{"compound": "yttrium iron platinum boride (YFePt₃B)", "space_group": "P6/mmm, hexagonal", "method": "ML-GGA-PBEsol", "resistivity ρ at 300 K [μΩ-cm]": 54}
{"compound": "Sc2IrCu", "space_group": "I41md", "method": "ML-GGA-PBEsol", "resistivity ρ at 300 K [μΩ-cm]": 17.7}
{"compound": "hafnium germanide (Hf₂Ge₃)", "space_group": "Pmmn, orthorhombic", "method": "ML-r2SCAN meta-GGA", "resistivity ρ at 300 K [μΩ-cm]": 28.3}
{"compound": "Tb2Ti5PtRh5W", "space_group": "P6/mmm", "method": "ML-r2SCAN meta-GGA", "resistivity ρ at 300 K [μΩ-cm]": 58}
{"compound": "Ho2Ir6B", "space_group": "R-3m", "method": "ML-r2SCAN meta-GGA", "resistivity ρ at 300 K [μΩ-cm]": 47}
{"compound": "La-Rh compound LaRh", "space_group": "Cmcm, orthorhombic", "method": "ML-r2SCAN meta-GGA", "resistivity ρ at 300 K [μΩ-cm]": 29.6}
{"compound": "ordered Ba₀.₆Ca₀.₄", "space_group": "C2/m, monoclinic", "method": "ML-GGA-PBEsol", "resistivity ρ at 300 K [μΩ-cm]": 104}
{"compound": "Fe-Rh compound FeRh₃", "space_group": "P4/mmm, tetragonal", "method": "ML-GGA-PBEsol", "resistivity ρ at 300 K [μΩ-cm]": 13.3}
{"compound": "ordered Mo₃Al₀.₅Ga₀.₅", "space_group": "Pm3̄, cubic", "method": "ML-r2SCAN meta-GGA", "resistivity ρ at 300 K [μΩ-cm]": 20.0}
{"compound": "ErZnAl", "space_group": "P63mc", "method": "ML-r2SCAN meta-GGA", "resistivity ρ at 300 K [μΩ-cm]": 17.0}
{"compound": "Ca-Sc-Zn-Ga compound CaScZnGa", "space_group": "F4̄3m, cubic", "method": "ML-GGA-PBEsol", "resistivity ρ at 300 K [μΩ-cm]": 25.6}
{"compound": "Dy-Pd-Sn compound DyPd₂Sn₂", "space_group": "I4/mmm, tetragonal", "method": "ML-r2SCAN meta-GGA", "resistivity ρ at 300 K [μΩ-cm]": 24.4}
{"compound": "AsSe₂SnY₄", "space_group": "P2/m, monoclinic", "method": "ML-r2SCAN meta-GGA", "resistivity ρ at 300 K [μΩ-cm]": 24.8}
{"compound": "HfNb2B4", "space_group": "Immm", "method": "ML-r2SCAN meta-GGA", "resistivity ρ at 300 K [μΩ-cm]": 9.7}
{"compound": "Ca₂CsCu₁₀P₄Sb", "space_group": "C2/m, monoclinic", "method": "ML-r2SCAN meta-GGA", "resistivity ρ at 300 K [μΩ-cm]": 26.9}
{"compound": "BC₂Cr₃NbNi₂", "space_group": "Pnnm, orthorhombic", "method": "ML-r2SCAN meta-GGA", "resistivity ρ at 300 K [μΩ-cm]": 87}